interface of GaAs with Ga0.625In0.375As (substrate: GaP(001)) | ML-HSE06 + SOC (remark: this method failed a lab check) | barrier height for holes going from GaAs to In0.375Ga0.625As: -0.2 eV